Surrogate-model predictions

{"compound": "α-Al2O3", "space_group": "R-3c", "system": "Ca_Al substitutional defect with a single Zn atom replacing Al as its nearest neighbour", "method": "ML-HSE06", "remark": "shallow levels aren't counted", "+1/0 ionization level above the VBM [eV]": 0.67}
{"compound": "HfO2", "space_group": "Pca21", "system": "vacancy on the O site beside substitutional In on the Hf sublattice", "method": "ML-HSE06", "remark": "shallow levels aren't counted", "transition level above valence band (+1/-1) [eV]": 3.77}
{"compound": "4H-SiC", "system": "Cl_C substitution paired with nickel on the silicon site", "method": "surrogate HSE06", "remark": "shallow levels aren't counted", "ε(+2/+1) − E_V [eV]": 0.82}